Surrogate-model predictions

* trigonal SiO2 (10-11) covered by BiInO3 (100): surrogate r²SCAN+rVV10 work of separation 1.86 J/m²
* Ag (100) covered by Pd3Sn (100): surrogate r²SCAN+rVV10 work of separation 3.38 J/m²
* Mo (110) covered by tetragonal YSi2 (101): surrogate r²SCAN+rVV10 work of separation 3.74 J/m²
* ThSe (100) covered by Pt2Si (101): surrogate r²SCAN+rVV10 work of separation 2.37 J/m²
* Y-terminated YB2 (0001)–Ir (111) interface: surrogate r²SCAN+rVV10 (remark: this method has passed no lab check, and failed one on pairs that react) work of separation 4.4 J/m²
* Sr2TiO4 (001) covered by HfN (100): surrogate r²SCAN+rVV10 (remark: this method failed a lab check: work of separation) work of separation 1.13 J/m²
* HfSiS (001) covered by Ti3Se4 (11-20): surrogate r²SCAN+rVV10 work of separation 0.49 J/m²
* Fd-3m ZnAl2S4(110) on Pca21 HfO2(110): surrogate r²SCAN+rVV10 work of separation 1.13 J/m²
* YB6 (110) covered by SmRh (100): surrogate r²SCAN+rVV10 work of separation 4.06 J/m²
* C2/m Ni3Sn4(20-1) on Pm-3m K3OI(100): surrogate r²SCAN+rVV10 (remark: this method failed a lab check: work of separation) work of separation 1.33 J/m²
* tetragonal GeO2 (101) covered by Nb3B2 (111): surrogate r²SCAN+rVV10 (remark: this method failed a lab check: work of separation) work of separation 4.21 J/m²
* Mo5Si3 (101)–Co (0001) interface: surrogate r²SCAN+rVV10 (remark: this method has passed no lab check, and failed one on pairs that react) work of separation 4.1 J/m²
* Ag2BaGeS4 (100) covered by Hf5Al3N (0001): surrogate r²SCAN+rVV10 (remark: this method failed a lab check: work of separation) work of separation 2.18 J/m²
* Fm-3m KCl(100) on Pnma BaI2(001): surrogate r²SCAN+rVV10 work of separation 0.29 J/m²
* CuPd(110) on B-ended MgB2(0001) (aluminium diboride structure): surrogate r²SCAN+rVV10 (remark: this method has passed no lab check, and failed one on pairs that react) work of separation 4.08 J/m²
* Ti5Si3 (10-11) covered by ScSi (010): surrogate r²SCAN+rVV10 work of separation 2.8 J/m²
* PdHg (110) covered by Pt2Ge3 (100): surrogate r²SCAN+rVV10 work of separation 2.14 J/m²
* NbIr3 (110) covered by TiTe2 (0001): surrogate r²SCAN+rVV10 work of separation 2.07 J/m²
* Zr3GeO8 (101) covered by NbAs (001): surrogate r²SCAN+rVV10 (remark: this method failed a lab check: work of separation) work of separation 2.26 J/m²
* GaP (100) covered by Pd2Ge (10-10): surrogate r²SCAN+rVV10 (remark: this method failed a lab check: work of separation) work of separation 1.91 J/m²
* C2/m TaSb2(20-1) on P4/mmm MnIr(110): surrogate r²SCAN+rVV10 work of separation 2.79 J/m²
* CuZn(110) on Mo2C(101) (ζ-Fe2N structure): surrogate r²SCAN+rVV10 (remark: this method has passed no lab check, and failed one on pairs that react) work of separation 3 J/m²
* P63/mmc Zr2InN(0001) on I4/mcm Nb5Ge3(101): surrogate r²SCAN+rVV10 work of separation 3.85 J/m²
* SiO2 (101) (I-42d) covered by Ag5SbS4 (110): surrogate r²SCAN+rVV10 work of separation 1.6 J/m²
* Pt3Sn(111) on TiN(110) (rock salt structure): surrogate r²SCAN+rVV10 (remark: this method has passed no lab check, and failed one on pairs that react) work of separation 3.19 J/m²
* Cu3Au (100) covered by NbSb2 (001): surrogate r²SCAN+rVV10 work of separation 3.04 J/m²
* P63/mcm Y5Ge3(10-10) on Imma BaPbO3(100): surrogate r²SCAN+rVV10 (remark: this method failed a lab check: work of separation) work of separation 5.78 J/m²
* TaIr3 (111) covered by ScPt (111): surrogate r²SCAN+rVV10 work of separation 3.72 J/m²
* rhombohedral LaAlO3 (10-14) covered by Au2O3 (010): surrogate r²SCAN+rVV10 work of separation 2.56 J/m²
* LaPd3 (100) covered by RuAl (100): surrogate r²SCAN+rVV10 work of separation 4.7 J/m²
* Fm-3m Cu(111) on P-4m2 InGaSb2(112) [zincblende (110)]: surrogate r²SCAN+rVV10 (remark: this method failed a lab check: work of separation) work of separation 1.59 J/m²
* MgF2 (101) covered by Pt3Si (11-1): surrogate r²SCAN+rVV10 (remark: this method failed a lab check: work of separation) work of separation 0.61 J/m²